Learned estimates of DFT results for known or invented materials (not simulated directly)

[ML-r²SCAN] a-S-Se-Ga-Si (24 at.% Se, 9 at.% Ga and 8 at.% Si, balance S) (remark: a learned potential made the glass): static dielectric constant ε_0 = 6.56
[ML-r2SCAN+rVV10] a-Se-Sb-As-Ge (26 at.% Sb, 24 at.% As and 20 at.% Ge, balance Se) (remark: a learned potential made the glass): Young's modulus E = 28.8 GPa
[ML-r2SCAN with HSE06 band edges] CaZrV₂O₈ in I4̄m2, #119, Zr-site In, growth conditions giving the lowest defect formation energy (remark: further charges may be stable): formation energy with the Fermi level at midgap = 1.57 eV
[ML-r2SCAN+rVV10] Ba₆BiAl(BO₃)₆ in R3̄, #148: shear elastic modulus = 40.3 GPa